# Surrogate-model predictions for materials that may not exist

ML-r²SCAN predicts that Y2Ni3Si4 in Cmcm, #63 has a μ_0M_s of 0.022 T. ML-PBEsol gives Ni2Co11InTe4 in P4/mmm, #123 a μ_0M_s of 0.453 T.